| Formula | Symmetry | Case | Method | Formation energy [eV] |
|---|---|---|---|---|
| neodymium oxyhydride (NdHO) | Pnma, #62 | neutral Nd vacancy defect, in the neodymium-rich limit | ML-DFT-r2SCAN | 8.12 |
| SnNi2 | Immm | neutral Ni vacancy, Ni-rich | ML-DFT-r2SCAN | 0.32 |
| LaZr<sub>4</sub>S<sub>8</sub> | R-3m, #166 | neutral S vacancy defect, in the sulfur-rich limit | ML-DFT-r2SCAN | 4.14 |
| PbSnSe<sub>2</sub> | R3m, #160 | neutral Sn vacancy defect, in the tin-rich limit | ML-r2SCAN+rVV10 | 0.54 |
| silver bismuth disulfide (AgBiS<sub>2</sub>) | Pna2<sub>1</sub>, #33 | neutral Bi vacancy defect, in the bismuth-rich limit | ML-DFT-r2SCAN | 2.54 |
| ZrTi<sub>2</sub>Nb | P2<sub>1</sub>/m, #11 | neutral Ti vacancy defect, in the titanium-rich limit | ML-DFT-r2SCAN | 2.13 |
| Ca<sub>2</sub>ZnO<sub>3</sub> | Pnma, #62 | neutral O vacancy defect, in the oxygen-rich limit | ML-DFT-r2SCAN | 5.21 |
| Ca<sub>2</sub>Mn<sub>3</sub>O<sub>8</sub> | C2/m, #12 | neutral O vacancy defect, in the oxygen-rich limit | ML-r2SCAN+U | 3.31 |
| Er2GeO | I41/amd | neutral O vacancy, O-rich | ML-DFT-r2SCAN | 6.80 |
| TlY(BO3)2 | R-3 | neutral O vacancy, O-rich | ML-DFT-r2SCAN | 3.78 |
| germanium monoselenide (GeSe) | Pnma, #62 | neutral Ge vacancy defect, in the germanium-rich limit | ML-r2SCAN+rVV10 | 1.34 |
| KAg<sub>2</sub>SbS<sub>3</sub> | P-1, #2 | neutral S vacancy defect, in the sulfur-rich limit | ML-r2SCAN+rVV10 | 1.60 |